Surrogate-model predictions

At the ML-HSE06 level, the nearest-neighbour configuration of the Mo_Ge substitutional defect and an empty Ge lattice site in diamond-cubic Ge shows a binding energy (positive if they attract) (Mo_Ge(+1) + v_Ge(-1) → Mo_Ge–v_Ge(0)) of 2.06 eV.